All values below are estimates from a machine-learned model of what the named method would give, not calculations or measurements. Some random noise has been added.

For substitutional Hf on the Zr site adjacent to a single N interstitial in ZrO2 (remark: all defects neutral), ML-predicted HSE06 gives the pairwise binding energy as 0.7 eV.
For the centre in crystalline InGaZnO4, with Ga and Zn ordered in rows resulting from the capture of one Au atom in an interstitial position by a single Ga vacancy, the defect binding energy (pair and separate parts all uncharged, positive means bound) expected from ML-predicted HSE06 is about 5.0 eV.
For the nearest-neighbour configuration of one Ni atom in an interstitial position and a single Pd interstitial in Ge, the binding energy (separated minus paired, all defects neutral) expected from ML-predicted HSE06 is about 1.0 eV.
With the ML-predicted HSE06 functional, the neutral-pair binding energy (positive when the pair is more stable than its separate neutral parts) for the Al_i defect and a single Na interstitial in adjacent positions in the fluorite CeO2 lattice works out to 0.85 eV.
In the ML-predicted r2SCAN description of a substitutional Ge atom placed at the Nb3In-on-Si(111) interface (remark: an idealized interface), the interface segregation energy (lowest-energy interface site minus semiconductor bulk site) is 0.1 eV.
For reference, the ML-predicted r2SCAN film-substrate work of separation (including relaxation, with the impurity remaining on the surface where it is more stable) for Cu(111) on Zr-ended aluminium diboride-type ZrB2(0001) with F at 8.2 atoms per nm² where the two meet (remark: not checked against measurements) is 0.4 J/m².
As for a pair of adjacent defects in tetragonal SrTiO3 comprising an extra Co atom between lattice sites and substitutional Be on the Ti site, the complex binding energy (sum of the two neutral formation energies minus that of the neutral pair) with ML-predicted HSE06 comes out at 4.41 eV.
Result for one C atom in an interstitial position at the Si(001) face beneath a layer of LaB6 (remark: an idealized interface), ML-predicted r2SCAN level, segregation energy per atom (most stable interface position minus a position inside the semiconductor): -2.84 eV.
Checked the ML-predicted r2SCAN work of separation after relaxation for the NiAl(110)/rutile-type MgF2(110) junction incorporating 6.3 atoms/nm² of N (remark: not checked against measurements) and got about 0.8 J/m².
In ML-predicted r2SCAN, the dopant segregation energy associated with the F interstitial at the Si(111) face beneath a layer of Re (remark: an idealized interface) is about -1.2 eV.
